Machine-learning estimates for possibly hypothetical materials (not calculations)

According to ML-r2SCAN, Co3SnSi [Amm2] has an intraband plasma frequency of 2.86 eV.

At the ML-r2SCAN level, hexagonal Mg10Zr3AlCoPd9 [P-6m2, #187] shows an intraband plasma frequency of 3.03 eV.

At the ML-r2SCAN level, ScNiZn4 [C2/m] shows an intraband plasma frequency of 4.73 eV.

At the ML-r2SCAN level, tetragonal WPd6Ga [P4/mmm, #123] shows an intraband plasma frequency of 2.97 eV.

According to ML-r2SCAN, hexagonal FeAg2AuF2 [P6/mmm, #191] has an intraband plasma frequency of 4.23 eV.

According to ML-r2SCAN, Ba8CaMn2 [Pm] has an intraband plasma frequency of 0.96 eV.

According to ML-r2SCAN, Th4OsCSb2 [P-3m1] has an intraband plasma frequency of 2.60 eV.

According to ML-r2SCAN, tetragonal Ba4SrLa3Sn8Pd4 [I4mm, #107] has an intraband plasma frequency of 2.13 eV.

According to ML-r2SCAN, orthorhombic Ti3RhPt2 [Cmmm, #65] has an intraband plasma frequency of 4.64 eV.

At the ML-r2SCAN level, cubic Hf6Zn23B [Fm-3m, #225] shows an intraband plasma frequency of 2.81 eV.

According to ML-r2SCAN, hexagonal ordered BaZn0.5Cd0.5Pd2 [P63/mmc, #194] has an intraband plasma frequency of 3.68 eV.

According to ML-r2SCAN, tetragonal La3TaVPd12Au3 [P4/mmm, #123] has an intraband plasma frequency of 2.80 eV.

At the ML-r2SCAN level, orthorhombic Nb5Ga6Ni45P4 [Pbcm, #57] shows an intraband plasma frequency of 1.87 eV.

According to ML-r2SCAN, orthorhombic Re9Al8Si10 [Pmm2, #25] has an intraband plasma frequency of 2.17 eV.

At the ML-r2SCAN level, tetragonal Ca2YZn2 [P4/mbm, #127] shows an intraband plasma frequency of 2.98 eV.

According to ML-r2SCAN, cubic SrCu5 [F-43m, #216] has an intraband plasma frequency of 4.49 eV.

According to ML-r2SCAN, cubic VRuRhGa [F-43m, #216] has an intraband plasma frequency of 2.41 eV.

At the ML-r2SCAN level, hexagonal Hf4ZnC2S [P-6m2, #187] shows an intraband plasma frequency of 3.43 eV.

According to ML-r2SCAN, trigonal Au6AlSe2 [P-3, #147] has an intraband plasma frequency of 3.64 eV.

At the ML-r2SCAN level, orthorhombic NdAlPt [Pnma, #62] shows an intraband plasma frequency of 3.16 eV.

At the ML-r2SCAN level, tetragonal Y5Au4In [P4/mmm, #123] shows an intraband plasma frequency of 4.36 eV.

At the ML-r2SCAN level, Ta7Ga3Co9Au2 [P4mm] shows an intraband plasma frequency of 2.42 eV.

According to ML-r²SCAN+U+rVV10, MnAg5SnF13 [Pbam] has an intraband plasma frequency of 0.52 eV.

At the ML-r2SCAN level, MgPt3Si [Cm] shows an intraband plasma frequency of 4.17 eV.